Rough figures, taken from calculations and perturbed at random

formula; symmetry; system; method; remark; result
TiSi2; Fddd; Ta_Ti + V_Ti complex, C54; approximate r2SCAN; -; diffusion barrier (in all three dimensions) 4.99 eV
silicon; -; nitrogen replacing a silicon atom next to zinc on the silicon site; approximate HSE06; -; complex binding energy with E_F at the valence band's top 1.34 eV
monoclinic HfO2; -; La_Hf-W_Hf pair; approximate HSE06; -; location of ε(+1/0) above the valence band edge 3.22 eV
monoclinic ZrO2; -; substitutional La on the Zr site paired with substitutional Nb on the Zr site at nearest-neighbour distance; approximate HSE06; -; transition level above valence band (+1/0) 0.87 eV
wurtzite ZnO; -; Ag on Zn's site next to Ga on Zn's site; approximate HSE06; -; complex binding energy with E_F at mid-gap 0.67 eV
diamond-cubic Ge; -; first-neighbour pair formed by Ga substituting for Ge and an extra F atom between lattice sites; approximate HSE06; -; association energy for Ga_Ge(-1) + F_i(+1) → Ga_Ge–F_i(0) 0.57 eV
beta-Ga2O3; C2/m; C_O-Li_Ga pair; approximate HSE06; C_O–Li_Ga(-1) has rearranged away from the named sites; CBM-referenced depth of ε(+2/-1) 1.17 eV
theta-Al2O3; -; Ga_Al-Mg_Al complex; approximate HSE06; -; binding energy with pair and constituents neutral 0.12 eV
rutile SnO2; P42/mnm; nearest-neighbour configuration of Sb on the Sn sublattice and a vacant Sn site; approximate HSE06; "Sb_Sn–v_Sn can rearrange into a lower defect; v_Sn can rearrange into a lower defect"; binding energy (attraction positive) for Sb_Sn(+1) + v_Sn(-3) → Sb_Sn–v_Sn(-2) 1.7 eV
wurtzite GaN; -; P_N-F_i complex; approximate HSE06; F_i can rearrange into a lower defect; binding energy (positive if they attract) (P_N(0) + F_i(+1) → P_N–F_i(+1)) 1.58 eV
4H-SiC; -; F on C's site next to interstitial O; approximate HSE06; at or just beyond a band edge in HSE06; transition level above valence band (0/-1) 3.13 eV
α-SnO; P4/nmm; substitutional Ga on the Sn site immediately neighbouring one F atom in place of a host O atom; approximate HSE06; -; binding energy (positive if they attract) (between neutral defects) 0.79 eV
zinc-blende AlAs; -; O on As's site next to O on As's site; approximate HSE06; the host may rearrange around O_As–O_As(0); (+2/0) level measured from the valence band maximum 1.3 eV
quartz-type GeO2; -; Pd interstitial, q = +2; approximate HSE06; -; migration energy (along [0 0 1]) 1.04 eV
HfZrO4; Pc; first-neighbour pair formed by C on the O sublattice and substitutional N on the O site, an ordered alloy; approximate HSE06; a level of C_O–N_O may be missing; fixed-charge binding energy for C_O(+1) + N_O(-1) → C_O–N_O(0) 1.55 eV
zinc-blende InP; -; C in place of one P atom paired with O in place of one P atom; approximate HSE06; -; energy lowering upon pairing, C_P(-1) + O_P(+1) → C_P–O_P(0) 0.8 eV